Estimates, from a fitted model

# ML-estimated thermal conductivity [W/(m K)]; ML-estimated enthalpy of formation [eV/atom]; ML-estimated temperature of fusion [K]
potassium zirconium selenide (K4Zr3Se14) (C2/c) 1.2, -1.1, 1031
K0.96Na0.04F 4.3, -2.9, 1077
niobium bismuth ruthenium oxide (Nb3Bi4Ru2O18) 1.4, -1.9, 1354
KErTe3W2O17 2.0, -1.9, 1262
cesium chloride (CsCl2) 0.63, -1.6, 547
La-Cd-Cu compound La4CdCu 3.0, -0.20, 902
I-42d SrGeAs2 2.8, -0.64, 1220
cadmium manganese selenide (Cd0.79Mn0.21Se) (F-43m) 3.0, -0.73, 1358
P63/mcm O5InSb3 2.3, -1.5, 1115
cerium rhenium oxide (Ce3ReO8) 2.5, -3.2, 2152
GdAsS4 1.9, -1.0, 1185
lutetium tantalum selenide (LuTa4Se8) 1.6, -1.1, 1938
Rb7FeBi4I12Cl9 0.29, -1.2, 788
barium zirconium oxide (Ba3Zr2O7) 2.3, -3.6, 2398
Er2O21Si6Sm2Yb2 3.6, -3.5, 2141
lanthanum silver selenide (LaAgSe2) 0.9, -1.5, 1535